Approximate values from a learned model (not simulated directly):

[ML-r²SCAN with HSE06 band edges] triclinic In4Sn3O12 in #1, Cr atom occupying a Sn lattice site (remark: further charges may be stable): (+/0) level relative to the valence band maximum = 1.73 eV
[ML-r²SCAN+rVV10 with HSE06 band edges] rhombohedral CuMgScS3 in #160, F atom occupying a S lattice site (remark: further charges may be stable): (+/0) level relative to the valence band maximum = 1.89 eV
[ML-r²SCAN with HSE06 band edges] La3O3(BO3) in P-3, interstitial H (remark: further charges may be stable): (+/0) level relative to the valence band maximum = 3.43 eV
[ML-HSE06 hybrid DFT] trigonal BaSr2As2 in #164, Cr atom occupying an As lattice site (remark: further charges may be stable): (+/0) level relative to the valence band maximum = 0.78 eV
[ML-r²SCAN+rVV10 with HSE06 band edges] orthorhombic CaYAuTeSe2 in #35, Zr atom occupying an Y lattice site (remark: further charges may be stable): (+/0) level relative to the valence band maximum = 0.95 eV
[ML-DD-RSH-CAM] hexagonal MgGeN2 (magnesium germanium nitride) in #194, missing N atom (remark: further charges may be stable): (+/0) level relative to the valence band maximum = 3.43 eV
[ML-HSE06 hybrid DFT] BeO in P63mc, F on O's site (remark: further charges may be stable): (+/0) level relative to the valence band maximum = 7.74 eV
[ML-r²SCAN with HSE06 band edges] LiSi2N3 in Cmc21, O on N's site (remark: further charges may be stable): (+/0) level relative to the valence band maximum = 4.78 eV